ML-r2SCAN+rVV10 predicts that a-B$_{0.333}$C$_{0.667}$:H (61 at.% H, density 1.763 g/cm³) (remark: a learned potential made the glass) has a Young's modulus of 88 GPa.